| Crystal | Symmetry | Case | Functional | Remark | Result |
|---|---|---|---|---|---|
| BeGe(BO$_{3}$)$_{2}$ | No. 148 | at 300 K | ML-r²SCAN | - | κ-weighted median phonon speed 5.36 km/s |
| Cu$_{2}$GaBSe$_{4}$ | No. 82 | at 300 K | ML-r²SCAN | - | lattice contribution to the thermal conductivity with 100 nm grains 2.62 W m⁻¹ K⁻¹ |
| triclinic Cr(C3H6O)2(MoCN)2 | P-1 | - | ML-r2SCAN+rVV10 | - | energy separation to the next conduction band of the same spin 0.07 eV |
| C$_{10}$H$_{16}$I$_{2}$N$_{2}$O$_{2}$(112) | No. 14 | from the bulk band edges | ML-r2SCAN+rVV10 | - | EA 2.63 eV |
| Ge$_{5}$Y$_{4}$Se | No. 139 | - | ML-r2SCAN+rVV10 | - | imaginary part of the dielectric constant due to interband transitions at 0.5 eV 38.9 |
| ZrOSe | No. 129 | - | ML-r²SCAN | - | S-wave velocity V$_{S}$ 3.31 km/s |
| Prussian blue analogue CdPd(CN)$_{6}$ | - | - | ML-r²SCAN | - | atomic volume 20.7 Å^3/atom |
| silicon diarsenide (SiAs$_{2}$) | No. 55 | nitrogen-for-arsenic substitution (NAs), in the growth that favours it most | ML-r2SCAN+rVV10 with HSE06 band edges | further charges may be stable | defect formation energy of the 0 charge state for E$_{F}$ at the valence band edge 1.65 eV |